Estimates, from a fitted model

For each compound: ML-estimated bandgap [electronvolts]; ML-estimated formation energy [eV/atom]
Se6As (#166), 1.7, -0.02
RbGdGeSe4, 2.4, -1.3
Ba3La4S9, 3.0, -2.5
CoCuSO4, 3.1, -1.3
AlBi2Te2BrF4, 1.4, -1.8
RbTbTe2, 2.2, -1.6
Tl2InAlSe4, 1.6, -0.69
Rb3La0.99Ce0.01P2O8 (#11), 7.5, -2.9
Ho8Sb2S15, 2.0, -1.9
Tb8P2S15, 2.4, -1.9
RbYSnS4, 2.5, -1.5
Sr2V2.7Ti0.3Se5O18, 2.4, -1.9
Ba2CoSbSe5, 1.0, -1.2
LiNbCl6, 2.9, -1.6
TlBiGaS4, 1.6, -0.54
Al0.5Zn0.5CuSe2, 2.1, -0.69
K2Hg3I8, 2.5, -0.72
Li3Sc0.08Y0.92Sb2, 0.57, -0.9
EuCu2SiSe4, 2.2, -0.9
GaTlO2, 3.2, -1.6
Sr2YTa0.7Nb0.3O6, 4.2, -3.5
AgAl0.07Ga0.93O2, 2.6, -1.5
Zr4Pb2O9F2, 3.8, -3.2
ScRhSe3, 0.54, -1.1
Si0.26Ge0.74, 1.0, -0.04
Cs2NbCuTe4, 1.5, -0.76
Cd0.85Zn0.15SnAs2, 0.34, -0.16
CoAsO, 0.9, -1.0
TlGeAuSe3, 1.4, -0.28
CaMnSbH, 0.9, -0.63
Ho5Se7, 1.9, -2.1
Cs2MgSi3Se8, 2.9, -1.0